Estimated by a model fitted to DFT

wurtzite GaN in P63mc, Sn replacing a Ga atom next to substitutional Ti on the Ga sublattice by ML-HSE06 (remark: shallow levels aren't counted) -> transition level above valence band (+2/+1) 2.39 eV
4H-SiC in P63mc, nearest-neighbor pair of an Au atom occupying a Si site and Al replacing a Si atom by ML-HSE06 -> pair binding energy (Al_Si(-1) + Au_Si(-1) → Al_Si–Au_Si(-2)) -0.27 eV
monoclinic HfO2, V_O-Li_i complex by estimated HSE06 -> binding energy (positive if they attract) (v_O(0) + Li_i(+1) → v_O–Li_i(+1)) 0.69 eV
HfZrO4 in Pc, La_Hf-F_i pair, an ordered alloy by ML-estimated HSE06 -> binding energy when E_F lies at the host's own trapped hole's level 1.13 eV
silicon, 1NN complex of substitutional Al on the Si site with Zn on the Si sublattice by ML-predicted HSE06 (remark: shallow levels aren't counted) -> location of ε(0/-1) above the valence band edge 0.28 eV
monoclinic ZrO2, one Ti atom in place of a host Zr atom directly beside Nb at a site normally held by Zr by estimated HSE06 -> energy lowering upon pairing, Nb_Zr(-1) + Ti_Zr(-1) → Nb_Zr–Ti_Zr(-2) -0.16 eV
Al2O3 in C2/m, interstitial Te atoms [+6], θ-phase by ML-estimated r2SCAN -> activation energy for migration 3.07 eV
MgO in Fm-3m, complex of substitutional Ga on the Mg sublattice and a S_O substitution by surrogate HSE06 -> binding energy of the +3 complex -0.61 eV
zinc-blende InP, N_i defect next to substitutional Al on the In site by estimated HSE06 -> Fermi-level-dependent binding energy at mid-gap 0.41 eV
w-AlN, nearest-neighbor pair of a V_N vacancy and rhenium at an aluminum site by ML-estimated HSE06 -> binding energy with pair and constituents neutral 2.41 eV
α-quartz SiO2, 1NN complex of the N_i defect with the S-on-O substitution by estimated HSE06 (remark: shallow levels aren't counted) -> transition level above valence band (+2/+1) 1.11 eV
β-Si3N4, As on N's site next to Ta on Si's site by surrogate HSE06 -> energy gain upon As_N(+1) + Ta_Si(+1) → As_N–Ta_Si(+2) -0.26 eV
2H-WS2, Sc atom occupying a W site next to Sc substituting for W by ML-estimated HSE06 -> complex binding energy, Sc_W(-2) + Sc_W(-2) → Sc_W–Sc_W(-4) -1.73 eV
β-Ga2O3, nearest-neighbour pair of the O monovacancy and interstitial Co by ML-estimated HSE06 -> binding energy of the +1 complex 0.36 eV
GeO2, diffusing I interstitials in the +1 charge state, rutile by estimated r2SCAN -> migration barrier 0.74 eV